Estimated by a model fitted to DFT

ML-estimated HSE run on monoclinic hafnium oxide (P21/c), substitutional Fe impurity at the Hf site neighboring a substitutional N impurity at the O site (FeHf–NO) finished: Eb (positive means attraction) for EF at the CBM = -0.63 eV